Output of a DFT surrogate for real and hypothetical materials (not simulated directly).

| Formula | Functional | Remark | Ideal work of separation (W_sep) [J m-2] |
|---|---|---|---|
| Fm-3m DyH2(111) on I4/mmm XeF2(110) | ML-r2SCAN+rVV10 | this method failed a lab check | 4.17 |
| tetragonal CsAuCl3(112) on cubic ZnTe(100) | ML-r2SCAN+rVV10 | this method failed a lab check | 0.52 |
| Fm-3m LaMg3(110) on Fm-3m Cu(111), fit 3 | ML-r2SCAN+rVV10 | this method failed a lab check | 2.56 |
| cubic YNi2(111) on orthorhombic Sb2Se3(100) | ML-r2SCAN+rVV10 | this method failed a lab check | 2.90 |
| P4/mmm TiAlN2(001) [rock salt (100)] on Pmmn Cu3Al(001) | ML-r2SCAN+rVV10 | this method failed a lab check | 2.21 |
| cubic CaS(100) on orthorhombic Sr2In2O5(100) | ML-r2SCAN+rVV10 | this method failed a lab check | 1.31 |
| tetragonal Hf2Si(101) on trigonal ZrS2(0001) | ML-r2SCAN+rVV10 | this method failed a lab check | 1.62 |
| R-3m Ti5Al2C3(0001) on C2/m Ga2O3(100) | ML-r2SCAN+rVV10 | this method failed a lab check | 2.97 |
| orthorhombic LaRhO3(100) on rhombohedral Sr2NI(0001) | ML-r2SCAN+rVV10 | this method failed a lab check | 0.57 |
| rhombohedral Bi3Se4(0001) on rhombohedral NaLuS2(0001) | ML-r2SCAN+rVV10 | this method failed a lab check | 0.30 |
| cubic BaO(100) on cubic Lu2O3(100) | ML-r2SCAN+rVV10 | this method failed a lab check | 1.55 |
| tetragonal WSi2(001) on cubic BaF2(110) | ML-r2SCAN+rVV10 | this method failed a lab check | 0.63 |